a-Sn-Zn-Si-Ga-O (cation ratio Sn:Zn:Si:Ga = 56:23:12:9) by ML-r²SCAN+rVV10 (remark: a learned potential made the glass) -> material density 5.81 g/cm³